Neural-network predictions.

Compound; Space group; Method; Result
Hf3Rh2Ir5Ag10; P-3, no. 147; ML-r²SCAN; resistivity ρ at 300 K 21 μΩ-cm
SrCuPPt3Au; P4/nmm, no. 129; ML-r²SCAN; rigidity modulus 40 GPa